# Machine-learning estimates for real and hypothetical materials (not calculations)

At the ML-r2SCAN+rVV10 with HSE06 band edges level, I41/amd HfSiO4(100) on P42/mnm SnO2(100), fit 2 shows a valence band lineup (HfSiO$_{4}$ measured from SnO$_{2}$) of -0.29 eV.